Neural-network predictions for possibly hypothetical materials (not calculations).

At the ML-r2SCAN meta-GGA level, GdSn₂TaAs₈O₂₈ (P1̄) shows a predicted Eg of 3.44 eV.
At the ML-r2SCAN+rVV10 level, bilayer As₂S₃ (remark: this method failed a lab check) shows a work of separation of 0.261 J/m².
According to ML-r2SCAN+rVV10, YB₄(001) [P4/mbm] on MoSe₂(0001) [P6₃/mmc] (remark: this method failed a lab check) has a work of separation of 1.10 J/m².
According to ML-r2SCAN+D3, melt-quenched amorphous germanium-antimony-selenium (37 at.% Ge, 8 at.% Sb and 55 at.% Se) (remark: a learned potential made the glass) has a predicted band gap Eg excluding band-tail states of 1.52 eV.
At the ML-HSE06 hybrid DFT level, the (110) face of Ta₂Ni₃Se₈ (Pbam) (from the bulk band edges) shows an ionization potential of 5.63 eV.
According to ML-r2SCAN meta-GGA, the (12̄1) face of Ag₇RhGa₈Se₈S₈ (P1) has a specific surface energy of 0.42 J/m².
According to ML-r2SCAN+rVV10, C₇H₇CaNO₆ (C2/c) has an effective mass (holes) of 7.4 m₀.
At the ML-r2SCAN+rVV10 level, melt-quenched amorphous La₂₀Hf₁₁.₈Al₇.₅O₅₂.₉N₇.₉ (remark: a learned potential made the glass) shows an E_form of -3.36 eV atom⁻¹.
According to ML-r2SCAN meta-GGA, GaAlBN₃ (Cc) has an effective mass (holes) of 1.31 m₀.
At the ML-r2SCAN meta-GGA level, the (310) face of Rh₂CuPt₃ (P4₃32) shows a work function Φ of 5.09 eV.
At the ML-r2SCAN+U level, CuMnTeO₆ (C2) shows a K0 of 149 GPa.
At the ML-r2SCAN+rVV10 level, TiAl(101) on top of B-terminated HfB₂(0001) (remark: this method failed a lab check) shows a work of separation of 5.39 J/m².